Approximate values from a learned model for known or invented materials (not first-principles results)

CrIn2Fe15O21 in Pc by ML-r²SCAN+U → rigidity modulus 52 GPa
monolayer HfS2/Al(110) interface by ML-r²SCAN+rVV10 → unrelaxed interfacial cleavage energy 0.73 J/m²
PtSe2 in No. 194 by ML-HSE06+D3 (remark: without LO-TO splitting) → highest phonon wavenumber at q = 0 (without LO–TO splitting) 246 cm-1
ZnBiC2S6 in No. 2 by ML-r²SCAN and r²SCAN+rVV10 → ε_∞ 7.39
MgRu5Al6 in Immm, (100) surface by ML-r2SCAN → work function Φ 4.54 eV
Pmn21 WTe2(001) on P21/c SrBiO3(011) by ML-r²SCAN+rVV10 with HSE06 band edges (remark: this method failed a lab check) → n-SBH 0.60 eV
K3Rb4Cu2Te3As3 in Pm, (001) surface by ML-RPBE → CO adsorption energy (RPBE) -0.19 eV
CuPd(110) on HfO2(210) (polar orthorhombic hafnia structure) by ML-r²SCAN+rVV10 with HSE06 band edges → n-SBH 3.07 eV
AgHg2HoS4 in I-42m, (001) surface by ML-r²SCAN+rVV10 → E_surf 0.38 J/m²
Cs2MoS4 in No. 62, (001) face by ML-r²SCAN+rVV10 → IP 5.12 eV
GdOBr in P4/nmm, Br migration by the interstitial mechanism, path: the easiest by ML-r²SCAN+rVV10 on a learned potential's paths → diffusion barrier 0.05 eV
P-62m Pd2Si(0001) on Fm-3m Au(110), fit 2 by ML-r²SCAN+rVV10 (remark: this method failed a lab check) → work per unit area to separate the interface into two free surfaces 2.71 J/m²